Estimates for ideal, clean interfaces

{"compound": "SmRh(111) on top of VNi3(101)", "method": "ML-predicted r²SCAN+rVV10", "work of separation [J/m²]": 4.1}
{"compound": "Cd(0001) on top of ErMg(110)", "method": "ML-predicted r²SCAN+rVV10", "work of separation [J/m²]": 1.79}
{"compound": "HfC(100) on top of SnF4(001)", "method": "ML-predicted r²SCAN+rVV10", "remark": "this method failed a lab check: work of separation", "work of separation [J/m²]": 1.3}
{"compound": "Sr-terminated SrZrO3(010)/V(110) interface", "method": "ML-predicted r²SCAN+rVV10", "remark": "this method failed a lab check: a work of adhesion's change between two substrates", "work of separation [J/m²]": 1.47}
{"compound": "Nb3Si(110) on top of YAlO3(001)", "method": "ML-predicted r²SCAN+rVV10", "remark": "this method failed a lab check: work of separation", "work of separation [J/m²]": 2.1}
{"compound": "TiRu(111) on top of VB(001)", "method": "ML-predicted r²SCAN+rVV10", "work of separation [J/m²]": 5.06}
{"compound": "CaNb2O6(010) on top of K3OI(110)", "method": "ML-predicted r²SCAN+rVV10", "work of separation [J/m²]": 0.5}
{"compound": "LaRh(001) on top of Ag3Sn(100)", "method": "ML-predicted r²SCAN+rVV10", "work of separation [J/m²]": 1.94}
{"compound": "TiC(100) on top of MoP2(021)", "method": "ML-predicted r²SCAN+rVV10", "work of separation [J/m²]": 1.77}
{"compound": "BaGeF6(10-10) on top of AgYTe2(001)", "method": "ML-predicted r²SCAN+rVV10", "work of separation [J/m²]": 0.62}
{"compound": "LaMg(100) on top of rhombohedral MoS2(0001)", "method": "ML-predicted r²SCAN+rVV10", "remark": "this method failed a lab check: work of separation", "work of separation [J/m²]": 1.42}
{"compound": "NdZn(110) on top of TiO2(112) (I41/amd)", "method": "ML-predicted r²SCAN+rVV10", "remark": "this method failed a lab check: work of separation", "work of separation [J/m²]": 1.78}
{"compound": "Cr3C(001) on top of Ag2BaS2(10-11)", "method": "ML-predicted r²SCAN+rVV10", "remark": "this method failed a lab check: work of separation", "work of separation [J/m²]": 1.89}
{"compound": "V3Ge(110) on top of LaCd(111)", "method": "ML-predicted r²SCAN+rVV10", "work of separation [J/m²]": 2.91}
{"compound": "Fm-3m Co2MnSn(111) on I4/mcm Hf2Si(211)", "method": "ML-predicted r²SCAN+rVV10", "work of separation [J/m²]": 4.45}
{"compound": "TiN(100) on top of Ag(111)", "method": "ML-predicted r²SCAN+rVV10", "work of separation [J/m²]": 1.3}
{"compound": "Pnma Ir2Si(010) on Pna21 CdP2(100)", "method": "ML-predicted r²SCAN+rVV10", "remark": "this method failed a lab check: work of separation", "work of separation [J/m²]": 1.92}
{"compound": "α-W(110) on top of Si(111)", "method": "ML-predicted r²SCAN+rVV10", "remark": "this method failed a lab check: work of separation", "work of separation [J/m²]": 3.84}
{"compound": "Im-3m Fe(111) on Fm-3m MgO(100)", "method": "ML-predicted r²SCAN+rVV10", "remark": "this method failed a lab check: work of separation", "work of separation [J/m²]": 0.92}
{"compound": "Ti3InN(111) on top of Bi(0001)", "method": "ML-predicted r²SCAN+rVV10", "work of separation [J/m²]": 1.36}
{"compound": "Tc(10-11) on top of CrO2(110)", "method": "ML-predicted r²SCAN+rVV10", "work of separation [J/m²]": 3.05}
{"compound": "Pca21 CoAsS(010) on I-4 ZnGa2Se4(100)", "method": "ML-predicted r²SCAN+rVV10", "work of separation [J/m²]": 0.51}
{"compound": "AgMg(110) on CaO(001) (rock salt structure)", "method": "ML-predicted r²SCAN+rVV10", "remark": "this method failed a lab check: a work of adhesion's change between two substrates", "work of separation [J/m²]": 0.69}
{"compound": "NiAl(110) on top of Sc2C(0001)", "method": "ML-predicted r²SCAN+rVV10", "work of separation [J/m²]": 3.25}